{"formula": "monoclinic BiVO4 (010) on orthorhombic In4Se3 (010)", "xc": "ML-r2SCAN+rVV10 with HSE06 band edges", "conduction band offset (BiVO4 relative to In4Se3) [eV]": -0.20}
{"formula": "zinc-blende BeTe (110) on tetragonal AgGaS2 (101)", "xc": "ML-r2SCAN+rVV10 with HSE06 band edges", "conduction band offset (BeTe relative to AgGaS2) [eV]": 0.94}
{"formula": "orthorhombic V2MoO8 (010) on cubic ZnGa2O4 (100)", "xc": "ML-r2SCAN+rVV10 with HSE06 band edges", "conduction band offset (V2MoO8 relative to ZnGa2O4) [eV]": -1.36}
{"formula": "I4/mmm Ba4As2O(101) on R-3c Al2O3(01-12), fit 2", "xc": "ML-r2SCAN+rVV10 with HSE06 band edges", "conduction band offset (Ba4As2O relative to Al2O3) [eV]": -3.28}
{"formula": "ilmenite-type CaSnO3 (01-12) on orthorhombic SiS2 (110)", "xc": "ML-r2SCAN+rVV10 with HSE06 band edges", "conduction band offset (CaSnO3 relative to SiS2) [eV]": 1.06}
{"formula": "cubic AgCl (100) on ferroelectric orthorhombic ZrO2 (100)", "xc": "ML-r2SCAN+rVV10 with HSE06 band edges", "conduction band offset (AgCl relative to ZrO2) [eV]": -1.54}
{"formula": "cubic MgAl2O4 (110) on orthorhombic BeSiN2 (010)", "xc": "ML-r2SCAN+rVV10 with HSE06 band edges", "conduction band offset (MgAl2O4 relative to BeSiN2) [eV]": -0.68}
{"formula": "orthorhombic SrSnO3 (001) on hexagonal K3As (0001)", "xc": "ML-r2SCAN+rVV10 with HSE06 band edges", "conduction band offset (SrSnO3 relative to K3As) [eV]": -0.17}
{"formula": "P-31m BaSb2O6(11-20) on I41/a BaMoO4(001)", "xc": "ML-r2SCAN+rVV10 with HSE06 band edges", "conduction band offset (BaSb2O6 relative to BaMoO4) [eV]": -0.53}
{"formula": "cubic PbS (111) on rhombohedral RbSmO2 (10-14)", "xc": "ML-r2SCAN+rVV10 with HSE06 band edges", "remark": "4f levels left out", "conduction band offset (PbS relative to RbSmO2) [eV]": -2.43}
{"formula": "zinc-blende ZnTe (110) on tetragonal AlGaAs2 (112) [zincblende (110)]", "xc": "ML-r2SCAN+rVV10 with HSE06 band edges", "conduction band offset (ZnTe relative to AlGaAs2) [eV]": 0.23}
{"formula": "trigonal La2O3 (0001) on tetragonal Pb2ZrTiO6 (110) [perovskite (100)]", "xc": "ML-r2SCAN+rVV10 with HSE06 band edges", "conduction band offset (La2O3 relative to Pb2ZrTiO6) [eV]": 1.28}